# Approximate values from a learned model (not first-principles results)

ML-r2SCAN+rVV10, quasi-harmonic to first order run on K2Zn3Se4 (Ibam) finished: average linear CTE at 300 K (r2SCAN) = 21.3 ×10⁻⁶ K⁻¹
ML-DFT-r2SCAN run on CaZnGeO4 (Immm) finished: orientation-averaged linear expansion coefficient α(300 K) = 8.8 ×10⁻⁶ K⁻¹
ML-DFT-r2SCAN run on K2La2ZrO6 (Cmcm) finished: orientation-averaged linear expansion coefficient α(300 K) = 11.5 ×10⁻⁶ K⁻¹
ML-r2SCAN, quasi-harmonic to first order run on VSi (Cmcm) finished: average linear CTE at 300 K (r2SCAN) = 8.4 ×10⁻⁶ K⁻¹
ML-DFT-r2SCAN run on BeSe2O5 (Cmmm) finished: orientation-averaged linear expansion coefficient α(300 K) = 13.0 ×10⁻⁶ K⁻¹
ML-r2SCAN, quasi-harmonic to first order run on LaYO3 (Pnma) finished: average linear CTE at 300 K (r2SCAN) = 7.8 ×10⁻⁶ K⁻¹
ML-DFT-r2SCAN run on Pr4Zn12Fe34N9 (Cmcm) finished: orientation-averaged linear expansion coefficient α(300 K) = 11.1 ×10⁻⁶ K⁻¹
ML-DFT-r2SCAN run on La4Zr3O12 (P-1) finished: orientation-averaged linear expansion coefficient α(300 K) = 7.8 ×10⁻⁶ K⁻¹
ML-DFT-r2SCAN run on low-temperature LaIr2Si2 finished: orientation-averaged linear expansion coefficient α(300 K) = 7.6 ×10⁻⁶ K⁻¹
ML-r2SCAN, quasi-harmonic to first order run on Th2ZrNbSb2 (Immm) finished: average linear CTE at 300 K (r2SCAN) = 7.8 ×10⁻⁶ K⁻¹
ML-r2SCAN, quasi-harmonic to first order run on MgBeTe2 (I-42d) finished: average linear CTE at 300 K (r2SCAN) = 7.5 ×10⁻⁶ K⁻¹
ML-r2SCAN, quasi-harmonic to first order run on KLi4La2SF9 (R-3m) finished: average linear CTE at 300 K (r2SCAN) = 25.7 ×10⁻⁶ K⁻¹
ML-DFT-r2SCAN run on Nb6As2P6Pt3 (P-42m) finished: orientation-averaged linear expansion coefficient α(300 K) = 7.2 ×10⁻⁶ K⁻¹
ML-r2SCAN, quasi-harmonic to first order run on FeGe2O3 (I-4m2) finished: average linear CTE at 300 K (r2SCAN) = 10.3 ×10⁻⁶ K⁻¹
ML-r2SCAN, quasi-harmonic to first order run on Ba3WO6 (Cc) finished: average linear CTE at 300 K (r2SCAN) = 10.7 ×10⁻⁶ K⁻¹
ML-r2SCAN, quasi-harmonic to first order run on LaYGa2O6 (Ibca) finished: average linear CTE at 300 K (r2SCAN) = 7.9 ×10⁻⁶ K⁻¹